Approximate values: calculated results with some random noise added.

With the approximate r2SCAN+rVV10 functional, the work of separation (WoS) for a Mg (0001) coating on Si-terminated Ti3SiC2 (0001) works out to about 1.8 J/m².
The Eb for neutral pair from neutral constituents (energy released on pairing) obtained with approximate HSE06 for a strontium-on-lanthanum substitution paired with an oxygen vacancy in rhombohedral LaAlO3 (R-3c, rhombohedral) is about 4.1 eV.
The segregation energy at the most favourable site for molybdenum containing dissolved lanthanum at 900 kelvin, according to approximate r²SCAN, is -2.6 eV.
Method: approximate PBE0; property: Eb for (N_O–P_Si)⁵⁺ from N_O⁴⁺ + P_Si⁺ (energy released on pairing); structure: N on O's site next to P on Si's site in ZrSiO4 (I41/amd) (remark: N_O–P_Si(+5) may not be converged; the host may rearrange around N_O–P_Si(+5); the host may rearrange around N_O(+4)); value: -1.79 eV.
Going by approximate r²SCAN, the formation energy of a vacancy for migration of the Zr_Ni–V_Ni pair in Ni should be 1.55 eV.
Note on the P63/mmc K3P (10-10)/R-3m CdCl2 (0001) interface: valence band offset Ev(K3P) − Ev(CdCl2) with approximate r2SCAN+rVV10 with HSE06 band edges is 4.10 eV.
For magnesium interstitial migration in AlAs (2+ charge state), we find the approximate r²SCAN barrier to long-range migration in three dimensions to be 0.3 eV.
This section concerns a fluorine vacancy paired with a fluorine vacancy in cubic CaF2 (remark: at or just beyond a band edge in HSE06), whose Ec − ε(-/2-) in approximate HSE06 is -0.31 eV.
Turning to a fluorine-on-oxygen substitution paired with a magnesium vacancy in MgO, the approximate HSE06 Ec − ε(2+/+) amounts to 6.6 eV.
Approximate HSE06 predicts the ε(2+/+) − Ev for P on Si's site next to a vacancy of Hf in HfSiO4 (I41/amd) (remark: the host may rearrange around P_Si–v_Hf(+2); the host may rearrange around P_Si–v_Hf(+1); P_Si–v_Hf can rearrange into a lower defect) to be 1.2 eV.
The entry for a Ru (10-11) grain boundary with C at interstitial site 3 and substitutional S at the tight site records the approximate r2SCAN (Ansatz, on a learned potential's structure, mesh ang: 32) grain boundary segregation energy per defect as -0.70 eV.
